Estimates, from a fitted model

ML-estimated band gap energy [eV]
DyHoO3, 5.6
Mg2Sb2O7, 4.5
Zn3In2Se6, 2.0
Cu3Bi2(SeBr4)2, 1.6
R-3m Sn0.3Cr0.7Bi2Te4, 0.09
I-42d Be1.9Mg0.1SeS, 3.9
C2/c Nd0.03Pr0.97B3O6, 6.7
OsPTe, 0.9